Calculated results with some random noise added

crystal	space group	system	method	remark	result
HfSiO4	I41/amd	Si_Hf-Y_Hf pair	approximate HSE06	-	distance of the -2/-3 level below the conduction band 1.18 eV
zinc-blende GaAs	F-43m	sulfur substituting for arsenic next to a vacancy on the arsenic site	approximate HSE06	the host may rearrange around S_As–v_As(0); S_As–v_As(-1) can rearrange into a lower defect; the host may rearrange around S_As–v_As(-1); S_As–v_As can rearrange into a lower defect	depth of the 0/-1 level below the CBM -0.31 eV
wurtzite GaN	-	single C atom replacing N as a nearest neighbour of C substituting for N	approximate HSE06	-	E_B (neutral) 0.61 eV
ferroelectric orthorhombic HfO2	-	nearest-neighbor pair of a hydrogen atom at an interstitial site and an Y_Hf substitution	approximate HSE06	-	energy lowering upon pairing, Y_Hf(0) + H_i(+1) → Y_Hf–H_i(+1) 0.17 eV
fluorite CaF2	-	interstitial H as a nearest neighbour of a single H interstitial	approximate HSE06	-	fixed-charge binding energy (q = -2) -0.17 eV
theta-Al2O3	C2/m	Hf_Al-V_O complex	approximate HSE06	Hf_Al–v_O(+3) has rearranged away from the named sites	binding energy for E_F pinned at the valence band's top -0.39 eV
ZnS	F-43m	interstitial arsenic diffusion, zinc-blende, charge +1	approximate r2SCAN	-	migration enthalpy (in all three dimensions) 1.08 eV
wurtzite ZnO	P63mc	Ag on Zn's site next to a vacancy of Zn	approximate HSE06	-	binding energy of the 0 complex 0.67 eV
AlAs	F-43m	P_As–V_As complex in the +1 charge state, zinc-blende	approximate r2SCAN	The lowest form's or the saddle's largest moves, in the smaller cell and then in HSE06, add up to over 0.8 Å, so HSE06's value is less sure	migration barrier (in all three dimensions) 3.12 eV
SiGe, ordered as zinc blende (the real alloy is random)	-	B on Ge's site next to a vacancy of Si	approximate HSE06	-	complex binding energy, B_Ge(-1) + v_Si(0) → B_Ge–v_Si(-1) 0.02 eV
Si-I	-	complex of an interstitial C atom and the In_Si substitutional defect at nearest-neighbour separation	approximate HSE06	-	0/-1 ionization level above the VBM 0.79 eV
AlN	P63mc	interstitially diffusing Cl in the +1 charge state, wurtzite	approximate r2SCAN	-	diffusion barrier (in all three dimensions) 1.64 eV